Nb4AlC3(0001) (P6_3/mmc) on a Ta3I7(001) (Cmce) substrate was studied in ML-r2SCAN+rVV10 with HSE06 band edges (remark: this method failed a lab check), where its electron Schottky barrier equals 0.60 eV. Within ML-r2SCAN+rVV10 with HSE06 band edges, Cmcm Pd3S(001) on F-43m ZnS(110) (remark: this method failed a lab check) is found to have an electron Schottky barrier of 1.73 eV. Within ML-r2SCAN+rVV10 with HSE06 band edges, Pm-3m NbIr3(100) on R-3m RbErO2(0001) (remark: this method failed a lab check; 4f levels left out) is found to have an electron Schottky barrier of 4.35 eV. Fm-3m TaN(100) on Fm-3m BaF2(111), fit 2 was studied in ML-r2SCAN+rVV10 with HSE06 band edges (remark: this method failed a lab check), where its electron Schottky barrier equals 1.45 eV. ThTe(100) (Pm-3m) on a Cu2ZnSnS4(100) (I-4) substrate was studied in ML-r2SCAN+rVV10 with HSE06 band edges (remark: this method failed a lab check), where its electron Schottky barrier equals 0.31 eV. Within ML-r2SCAN+rVV10 with HSE06 band edges, LaS(100) (Fm-3m) on a ZnS(110) (F-43m) substrate (remark: this method failed a lab check) is found to have an electron Schottky barrier of 0.88 eV. Pm-3n Nb3Pt(110) on P41212 SiO2(001) was studied in ML-r2SCAN+rVV10 with HSE06 band edges (remark: this method failed a lab check), where its electron Schottky barrier equals 2.86 eV. ScGe(111) (Cmcm) on a CaAgP(10-10) (P-62m) substrate was studied in ML-r2SCAN+rVV10 with HSE06 band edges (remark: this method failed a lab check), where its electron Schottky barrier equals 0.02 eV.